Machine-learning estimates, not calculations

Formula & Space group & Case & Method & Migration barrier [eV] \\
\hline
CdTe & F-43m & interstitial Ge diffusion, zinc-blende, charge -2 & estimated HSE06 & 0.89 \\